# Estimates from a network trained on simulations

With ML-r2SCAN, we obtain for ZnFe2Ag (Cmmm) an estimated band gap of 0.00 eV. With ML-r2SCAN+U, we obtain for LiZnCr(PO4)2 (P3) an estimated band gap of 3.30 eV. With ML-r2SCAN, we obtain for Te5Ir7Ru14Pt (Pn-3) an estimated band gap of 0.00 eV. Calculations on C<sub>14</sub>H<sub>18</sub>ClNO<sub>3</sub> (#2) with ML-r2SCAN+rVV10 yield an estimated band gap of 3.17 eV. With ML-r2SCAN, we obtain for Ca<sub>15</sub>LaMgNiSn<sub>2</sub>Au<sub>9</sub> (#12) an estimated band gap of 0.00 eV. Calculations on BaLaPd<sub>2</sub> (#123) with ML-r2SCAN yield an estimated band gap of 0.00 eV. Calculations on C<sub>8</sub>H<sub>18</sub>I<sub>4</sub>Si<sub>2</sub> (#2) with ML-r2SCAN+rVV10 yield an estimated band gap of 3.07 eV. With ML-r2SCAN, we obtain for BaIr<sub>4</sub>Se<sub>8</sub> (#2) an estimated band gap of 0.71 eV.